Estimated by a model fitted to DFT

[surrogate HSE06] zinc-blende GaAs, Se substituting for As paired with an extra F atom between lattice sites at nearest-neighbour distance: binding energy of the pair in charge state 0 = 0.46 eV
[surrogate HSE06] bixbyite In2O3, Ca substituting for In adjacent to one Al atom in place of a host In atom: binding energy in the neutral charge state = 0.44 eV
[ML-HSE06] HfZrO4 (Pc), C replacing a Hf atom paired with substitutional Zn on the Zr sublattice, an ordered alloy: binding energy (positive if they attract) (C_Hf(0) + Zn_Zr(-2) → C_Hf–Zn_Zr(-2)) = 0.73 eV
[ML-estimated HSE06] sinoite (Si2N2O), Ni replacing a Si atom next to interstitial Be: complex binding energy, Ni_Si(-1) + Be_i(+2) → Ni_Si–Be_i(+1) = 2.44 eV
[surrogate HSE06] m-HfO2, F_O-Ni_i pair: binding energy for F_O(-1) + Ni_i(-2) → F_O–Ni_i(-3) = 0.94 eV
[surrogate HSE06] zinc-blende AlAs (F-43m), Re on Al's site next to a vacancy of Al: Fermi-level-dependent binding energy at the valence band's top = 0.21 eV
[ML-estimated HSE06] 4H-SiC (P63mc), interstitial H next to interstitial Na: binding energy (Fermi level at the valence band's top) = -0.08 eV
[estimated HSE06] β-Ga2O3, nearest-neighbor pair of a Li_Ga substitution and cadmium in place of one gallium atom: charge-neutral pair binding energy = 1.13 eV
[ML-HSE06] wurtzite ZnO (P63mc), nearest-neighbour pair of one Fe atom in an interstitial position and the Sn_Zn substitutional defect: stabilization energy of the pair in Sn_Zn(+1) + Fe_i(0) → Sn_Zn–Fe_i(+1) = 0.37 eV
[ML-predicted HSE06] monoclinic ZrO2, Ge substituting for Zr beside As in place of one Zr atom: pair binding energy (As_Zr(+1) + Ge_Zr(0) → As_Zr–Ge_Zr(+1)) = 0.47 eV
[ML-predicted HSE06] 2H-AlN, manganese substituting for aluminum next to a phosphorus atom occupying a nitrogen site: binding energy (attraction positive) for Mn_Al(+1) + P_N(+1) → Mn_Al–P_N(+2) = 1.18 eV
[ML-predicted HSE06] α-quartz SiO2, nearest-neighbour configuration of the P_Si substitutional defect and the Na_i defect: pair binding energy (P_Si(+1) + Na_i(+1) → P_Si–Na_i(+2)) = -1.29 eV
[estimated HSE06] rutile GeO2, K atom at an interstitial site beside a Sb_Ge substitution: energy lowering upon pairing, Sb_Ge(+1) + K_i(+1) → Sb_Ge–K_i(+2) = -0.36 eV
[ML-HSE06] diamond cubic Si (Fd-3m), nearest-neighbour configuration of B substituting for Si and one Cl atom in an interstitial position: stabilization energy of the pair in B_Si(-1) + Cl_i(+1) → B_Si–Cl_i(0) = 0.77 eV
[ML-predicted HSE06] hexagonal La2O3 (P-3m1), Ge on La's site next to S on O's site: binding energy with pair and constituents neutral = 1.19 eV
[surrogate HSE06] diamond (C), Cd on C's site next to Mg on C's site: energy lowering upon pairing, Cd_C(-1) + Mg_C(0) → Cd_C–Mg_C(-1) = 6.77 eV